Compound & Symmetry & System & Method & Remark & Result \\
\hline
SrCu2Ga3 & Cmcm & (010) surface & ML-r2SCAN & - & workfunction 3.6 eV \\
In2Ge2O7 & Fd-3m & F on O's site, in the growth that favours it most & ML-r2SCAN with HSE06 band edges & further charges may be stable & defect formation enthalpy with the Fermi energy at midgap -1.2 eV \\
Pt3Sn(111) on YF3(010) (β-YF3 structure) & - & - & ML-r2SCAN+rVV10 with HSE06 band edges & - & barrier height Φ_Bn 4.4 eV \\
a-Mg0.54Si0.24Ti0.22O1.46 & - & - & ML-r2SCAN & a learned potential made the glass & energy of formation per atom -3.0 eV per atom \\
SnCuAs2 & Imm2 & (051) surface & ML-r2SCAN+rVV10 & - & surface energy per unit area 0.7 J/m^2 \\
Fm-3m Co2MnSi(110) on I-42d CuAlS2(101) & - & - & ML-r2SCAN+rVV10 with HSE06 band edges & this method failed a lab check & barrier height Φ_Bn 1.7 eV \\
amorphous yttrium silicon oxynitride (Y0.63Si0.37O1.026N0.44) & - & - & an ML model of a learned potential & - & ρ_mass 4.5 g cm⁻³ \\
BaMg3 & Cmcm & (131) surface & ML-r2SCAN & - & workfunction 3.0 eV \\
amorphous silicon boron oxynitride (Si0.53B0.47O0.706N0.706) & - & - & ML-r2SCAN+rVV10 & a learned potential made the glass & elastic modulus 111 GPa \\
amorphous Hf78La17Y5 oxynitride with 43% N & - & - & ML-r2SCAN+rVV10 & a learned potential made the glass & mass density ρ_m 9.0 g cm⁻³ \\
Ni0.54Zr0.38B0.08 amorphous alloy & - & - & ML-r2SCAN & a learned potential made the glass; the modulus is about 15% above a fully relaxed glass's & elastic modulus 102 GPa \\
Ag2Nb5V2P6 & R3m & (0001) surface & ML-RPBE & - & H adsorption energy (RPBE) 0.2 eV \\
bilayer InCrTe3 & - & - & ML-r2SCAN+rVV10 & this method failed a lab check & work of separation 0.28 J/m^2 \\
Ni0.75Ti0.16Zr0.09 amorphous alloy & - & - & ML-r2SCAN & a learned potential made the glass; the modulus is about 15% above a fully relaxed glass's & elastic modulus 123 GPa \\
Hf4RhAu & P4/mcc & (110) surface & ML-r2SCAN & - & workfunction 3.7 eV \\
Rb3LaSb2Se6 & C2/m & - & ML-r2SCAN+rVV10 & - & electron band mass 0.4 m_0 \\